Estimates, from a fitted model

# ML-estimated Debye temperature [K]; ML-estimated melting point T_m [kelvin]; ML-estimated thermal conductivity [W/(cm K)]; ML-estimated ΔH_f [eV/atom]; ML-estimated bulk modulus [gigapascals]
Fe₁.₀₂₃Sb₀.₉₇As₀.₀₃ 322, 1300, 0.0355, -0.09, 90
P₀.₇₅Zr₀.₂₅As₁.₅₈Se₀.₃₉ 266, 980, 0.0209, -0.32, 43
Si₃Pt₅ 279, 1600, 0.51, -0.64, 220
YHo 200, 1600, 0.114, -0.08, 41
Cr₀.₆Rh₄.₄Si₃ 396, 1700, 0.071, -0.73, 220
Ca₂InAgSe₄ 213, 1300, 0.0094, -1.31, 47
Zr₂SN 509, 2700, 0.282, -1.87, 180
ZrVDy (Im3̄m) 202, 1500, 0.069, 0.01, 68
Ba₀.₄Sr₀.₆Pb₃ 130, 980, 0.123, -0.44, 35
HfReSn 292, 2200, 0.089, -0.41, 170
Tm2Rh2C3 347, 1800, 0.141, -0.56, 160
CeGeNO₂ 412, 1900, 0.0412, -2.30, 110
C₉Cd₂KN₁₃S 243, 600, 0.0234, 0.20, 19
tin ditelluride 153, 840, 0.0166, -0.21, 29
Rb₃Al₂Br₉ 120, 610, 0.00470, -1.75, 10
B₂Pd₂Rh₅V 359, 1600, 0.151, -0.35, 250